| Formula | Theory | Remark | Hole barrier from the first layer into the second [eV] |
|---|---|---|---|
| interface of Ca$_{0.5}$Pb$_{0.5}$SnO$_3$ with BaTiO$_3$ grown on PbSn$_{0.75}$Ti$_{0.25}$O$_3$(001) | an ML model of a dielectric-dependent hybrid + spin-orbit coupling | this method failed a lab check | 0.38 |
| interface of CaTiO$_3$ with Ba$_{0.5}$Sr$_{0.5}$Zr$_{0.25}$Hf$_{0.75}$O$_3$ grown on SrSnO$_3$(001) | an ML model of a dielectric-dependent hybrid + spin-orbit coupling | this method failed a lab check | 0.67 |
| interface of SrSnO$_3$ with CaHfO$_3$ grown on SrSnO$_3$(001) | an ML model of a dielectric-dependent hybrid + spin-orbit coupling | this method failed a lab check | -0.26 |
| interface of PbTi$_{0.25}$Ge$_{0.75}$O$_3$ with Ca$_{0.5}$Pb$_{0.5}$Zr$_{0.5}$Hf$_{0.5}$O$_3$ grown on CaTiO$_3$(001) | an ML model of a dielectric-dependent hybrid + spin-orbit coupling | this method failed a lab check | -0.33 |
| Sr0.5Ca0.5TiO3/Ba0.5Sr0.5HfO3 on KTa0.5Sb0.5O3(001) | an ML model of a dielectric-dependent hybrid + spin-orbit coupling | this method failed a lab check | 0.64 |
| interface of NaSbO$_3$ with Ba$_{0.5}$Pb$_{0.5}$TiO$_3$ grown on Ba$_{0.5}$Sr$_{0.5}$TiO$_3$(001) | an ML model of a dielectric-dependent hybrid + spin-orbit coupling | this method failed a lab check | -1.61 |
| interface of CaZrO$_3$ with K$_{0.5}$Ag$_{0.5}$TaO$_3$ grown on SrTiO$_3$(001) | an ML model of a dielectric-dependent hybrid + spin-orbit coupling | this method failed a lab check | -0.61 |
| interface of SrTi$_{0.75}$Ge$_{0.25}$O$_3$ with SrTi$_{0.25}$Ge$_{0.75}$O$_3$ grown on AgTaO$_3$(001) | an ML model of a dielectric-dependent hybrid + spin-orbit coupling | this method failed a lab check | 0.02 |
| interface of Sr$_{0.5}$Ca$_{0.5}$SnO$_3$ with CaHfO$_3$ grown on BaTiO$_3$(001) | an ML model of a dielectric-dependent hybrid + spin-orbit coupling | this method failed a lab check | -0.35 |
| interface of PbHfO$_3$ with BaSn$_{0.5}$Ge$_{0.5}$O$_3$ grown on BiSc$_{0.25}$In$_{0.75}$O$_3$(001) | an ML model of a dielectric-dependent hybrid + spin-orbit coupling | this method failed a lab check | 0.88 |
| interface of Ca$_{0.5}$Pb$_{0.5}$SnO$_3$ with LaScO$_3$ grown on SrZr$_{0.75}$Sn$_{0.25}$O$_3$(001) | an ML model of a dielectric-dependent hybrid + spin-orbit coupling | this method failed a lab check | 0.62 |
| BaZr0.5Sn0.5O3/PbTiO3 on SrTiO3(001) | an ML model of a dielectric-dependent hybrid + spin-orbit coupling | this method failed a lab check | -1.59 |